# Neural-network predictions

Fe6P in R-3m
functional: ML-DFT-r2SCAN
remark: probably metallic, and in good metals electrons carry most of the heat
κ_min: 1.26 W/(m·K)

La5SbS4 in Immm
functional: ML-r2SCAN+rVV10
energy of formation including the spin-orbit interaction: -2.24 eV/atom